Sc3Au4Ga7 (No. 12); ML-r²SCAN; shear modulus 38.0 GPa
Sc2GeO5 (No. 15), Mg substitutional on Sc; an ML model of the study of a defect (r²SCAN, against HSE06's band edges) (remark: further charges may be stable); defect's formation energy in mid-gap, under the growth that favours it -0.01 eV
BaCuAu (10-11) (No. 194); ML-r²SCAN; surface energy 0.61 J/m2
Hf2Ni2AlSb (No. 122); ML-r²SCAN (remark: without LO-TO splitting); highest zone-center phonon frequency 327 cm-1
Li (110) in contact with berlinite-type GaPO4 (01−12); ML-r²SCAN+rVV10 (remark: this method failed a lab check); work of separation 2.05 J/m²
YRh4Pd (No. 216); ML-HSE; estimated band gap 0.00 eV
Fe3Pb3Bi4 (R-3), (01-15) surface; ML-r²SCAN+rVV10; work function 4.10 eV
Ca2Ag2Sn3 (No. 12); ML-r²SCAN; estimated band gap 0.00 eV
Ba2SrCaZnAg2Ru (No. 12); ML-r²SCAN; estimated band gap 0.00 eV
CaYGeN3 (No. 160); ML-r²SCAN; electronic permittivity 5.96
Al(111) on AlPO4(10−12) (berlinite structure); ML-r²SCAN+rVV10 with HSE06 band edges; electron barrier 2.26 eV
Ba2SrB6O12 (R-3c), (10-11) surface, from the bulk band edges; ML-HSE; ionization energy 7.42 eV
Hf5Si3/Cd2SeTe (001) Schottky contact; ML-r²SCAN; interface energy 0.09 J/m²
In2VPd3 (No. 194); ML-r²SCAN; shear modulus 46.6 GPa
CsYbO2 (No. 194), at T = 300 K; ML-r²SCAN+rVV10; isotopically pure lattice thermal conductivity 9.2 W/(m K)
La (001) in contact with β-NaFeO2-type LiGaO2 (010); ML-r²SCAN+rVV10 with HSE06 band edges; electron barrier 0.62 eV
NiGa8Sn7F40 (No. 5); ML-r²SCAN; shear modulus 20.9 GPa
MgB36N36 (No. 92); ML-HSE; estimated band gap 3.07 eV
Y3YbSiSe7 (No. 173), migration of the Yb vacancy, ion charge: 1, path: the easiest; ML-HSE06 on a learned potential's paths; migration barrier 1.49 eV
Sc4ZnGaO (Cmcm); ML-HSE; estimated band gap 0.00 eV
a-Si0.6Tm0.4O1.8/GaN gate stack; ML-r²SCAN with hybrid band edges (remark: a learned potential made the glass; this method failed a lab check; 4f levels left out); electron barrier 3.08 eV
Ti3AsO6 (No. 9); ML-r²SCAN; shear modulus 44.8 GPa
Sb5O7I (No. 190); ML-r²SCAN+rVV10; estimated band gap 2.89 eV
Pt2SbS4 (No. 88); ML-r²SCAN; estimated band gap 0.00 eV
Y5Pt2 (C2/c), (30-1) surface; ML-r²SCAN; work function 3.15 eV
HCo(TeO4)2 (No. 2); ML-r²SCAN+U; mean electron effective mass 3.6 m_e
K3Ag(SeCr)(HO3) (No. 143); ML-HSE; estimated band gap 2.68 eV
Nb2CrRu (001) (No. 123); ML-r²SCAN; work function 3.69 eV
amorphous As27Ge61In12; ML-r²SCAN+rVV10 (remark: a learned potential made the glass); density 5.53 g/cm³
BaMg2Sb2 (10-11) [P-3m1]/ScAuSn (110) [F-43m] junction; ML-r²SCAN+rVV10 with HSE06 band edges; valence offset (film less substrate) -0.95 eV
Pt3Ga on top of a-HfO2; ML-r²SCAN (remark: a learned potential made the glass); unrelaxed work of separation 1.44 J/m²
Au (111) [Fm-3m]/Sr3SiO (010) [Pnma] stack; ML-r²SCAN+rVV10 with HSE06 band edges (remark: this method failed a lab check); electron barrier 0.89 eV